Pm-3m MgAu(110) on Pmc21 AlGaN2(010) [wurtzite (10-10)] / ML-r2SCAN+rVV10 with HSE06 band edges (remark: this method failed a lab check) / electron barrier 2.3 eV
MoSi2-type CuZr2 / ML-PBEsol+SOC / resistivity at 300 K 38 μΩ cm
Ru(0001) on TiO2(110) (brookite structure) / ML-r2SCAN+rVV10 with HSE06 band edges / electron barrier 0.5 eV
junction between PbZr0.75Ti0.25O3 and NaTaO3, pseudomorphic on Ba0.5Pb0.5TiO3(001) / an ML model of a dielectric-dependent hybrid+SOC (remark: this method failed a lab check) / electron barrier from the first layer into the second 0.0 eV
La5SrGe2(1 0 3) (space group Immm) / ML-r²SCAN / work function 2.8 eV
GaCuSeS (space group I212121) / ML-r2SCANh / electronic permittivity 7.3
HgRbFrF4 (space group I4mm) / ML-r2SCAN+U / shear modulus 12 GPa
W (space group Pm-3n), dilute Hf solute / ML-r²SCAN / heat of solution from its element 0.2 eV
Zn3CsI7 (space group P3m1) / ML-HSE / predicted band gap 3.2 eV
fcc Pt, dilute Ir solute / ML-r²SCAN / heat of solution from its element 0.1 eV
SiSe2 (space group P21/c), Al on Si's site / ML-r2SCAN+rVV10 with HSE06 band edges (remark: further charges may be stable) / transition level above valence band (+1/0) 0.4 eV
InAs0.4375P0.5625/In0.125Ga0.875As0.125Sb0.875 on InP(001) / ML-HSE06+SOC (remark: this method failed a lab check) / hole barrier from the first layer into the second -1.0 eV
In2PaNbO8 (space group Cmmm) / ML-r²SCAN / hole mass 1.7 m_e
monoclinic La2Si2O7(001) with a cubic NaF(100) overlayer / ML-r2SCAN+rVV10 with HSE06 band edges / valence offset (film less substrate) -1.8 eV
ZnNa4As2 (space group R-3m), arsenic interstitial (As_i) / ML-DD-RSH-CAM (remark: further charges may be stable) / transition level above valence band (0/-1) 1.4 eV
KNbO3/AgTaO3 on PbZr0.5Ge0.5O3(001) / an ML model of a dielectric-dependent hybrid+SOC (remark: this method failed a lab check) / electron barrier from the first layer into the second 0.8 eV